Properties predicted by machine learning for materials that may not exist (not calculations)

crystal; symmetry; theory; result
GdY2Al4Zn2Fe8Ag4; R-3m; ML-r2SCAN; elastic constant (C33) 181 GPa
BrIK6O2; Cmmm, #65; ML-r2SCAN+rVV10; distance to the next conduction band 1.4 eV
Ag6AuGe; Amm2, #38; ML-r2SCAN; cohesive energy with spin-orbit coupling 3.0 eV/atom
PdNi2Ru; Cm; ML-r2SCAN; reflectance (550 nm) 73 %
Ba3N4SnSr; I41/a, #88; ML-r2SCAN; hole mass (in the ab plane) 3.1 m_e
Ca2RuZn3; P4mm, #99; ML-r2SCAN; elastic constant (C33) 81 GPa
NaHF2 (sodium bifluoride); I4/mcm, #140; ML-r2SCAN shifted to the HSE06 gap; birefringence at 589 nm 0.03
Ba3Tm4O9; R32; ML-r2SCAN; vibrational free energy (1000 K) -325 meV/atom
C6Mo3Ti2Zn; P3m1, #156; ML-r2SCAN+rVV10; lead of parallel spins over the best other order -1 meV per magnetic atom
Cr8Cu2GaIn2Se17; P-1, #2; ML-r2SCAN; magnetisation 0.40 T
Li3Ru2(NbO4)3; Ia-3d; ML-r2SCAN+U; largest atomic moment 0.7 μB
CoMgNiPt; F-43m, #216; ML-r2SCAN; reflectance (650 nm) 63 %